Estimates for ideal, clean interfaces

Formula	Functional	Work of separation [J/m²]
cubic PrMg (100) grown on tetragonal MnPt (101)	surrogate r2SCAN+rVV10	2.81
trigonal PbSb2O6 (10-11) grown on rhombohedral InSe (0001)	surrogate r2SCAN+rVV10	0.32
Pmmn CuTe(001) on Fd-3m NdMg2(100)	surrogate r2SCAN+rVV10	1.47
tetragonal Si3Ge (110) [diamond structure (100)] grown on orthorhombic CaSnO3 (010)	surrogate r2SCAN+rVV10	2.56